Surrogate-model predictions

zinc-blende SiGe (No. 216), K in an interstitial position adjacent to a vacant Si site, an ordered alloy by ML-predicted HSE06 (remark: shallow levels aren't counted) => double acceptor level (-/2-) above E_v 0.71 eV
hexagonal La2O3 (P-3m1), B on La's site next to Mg on La's site by ML-estimated HSE06 (remark: shallow levels aren't counted) => double donor level (2+/+) above E_v 0.71 eV
m-HfO₂, O-site N adjacent to O-site N by estimated HSE06 (remark: shallow levels aren't counted) => triple donor level (3+/2+) above E_v 2.03 eV
baddeleyite (ZrO₂), Fe in an interstitial position adjacent to Zr-site B by estimated HSE06 (remark: shallow levels aren't counted) => triple acceptor level (2-/3-) above E_v 5.02 eV
quartz-type GeO₂, Ge-site Zn adjacent to Ge-site Zn by estimated HSE06 (remark: shallow levels aren't counted) => double acceptor level (-/2-) above E_v 2.87 eV
low quartz (SiO₂), Na in an interstitial position adjacent to Si-site Mg by ML-HSE06 (remark: shallow levels aren't counted) => donor level (+/0) above E_v 1.46 eV
4H-SiC (P63mc), Sc on Si's site next to Sn on Si's site by ML-HSE06 (remark: shallow levels aren't counted) => acceptor level (0/-) above E_v 0.53 eV
HfZrO4 (Pc), Y on Hf's site next to interstitial Li, an ordered alloy by ML-estimated HSE06 (remark: shallow levels aren't counted) => transition level (0/2-) above E_v 5.33 eV
GaN, Cl in an interstitial position adjacent to Ga-site Zn by ML-HSE06 (remark: shallow levels aren't counted) => acceptor level (0/-) above E_v 2.94 eV
h-BN (No. 194), Mn in an interstitial position adjacent to Cu in an interstitial position by surrogate HSE06 (remark: shallow levels aren't counted) => double donor level (2+/+) above E_v 2.06 eV
bixbyite In2O3 (Ia-3), Ge on In's site next to Ni on In's site by ML-estimated HSE06 (remark: shallow levels aren't counted) => donor level (+/0) above E_v 0.96 eV
beta-Si₃N₄ (No. 176), Si-site Ta adjacent to Si-site C by ML-HSE06 (remark: shallow levels aren't counted) => transition level (3-/5-) above E_v 5.78 eV
anatase TiO2 (I41/amd), Ca on Ti's site next to a vacancy of Ti by ML-HSE06 (remark: shallow levels aren't counted) => transition level (0/2-) above E_v 1.55 eV
rutile SnO₂, Sn-site Ni adjacent to O-site C by surrogate HSE06 (remark: shallow levels aren't counted) => transition level (2+/0) above E_v 2.16 eV
zinc-blende ZnS, Zn-site Ti adjacent to Zn-site As by estimated HSE06 (remark: shallow levels aren't counted) => double donor level (2+/+) above E_v 1.48 eV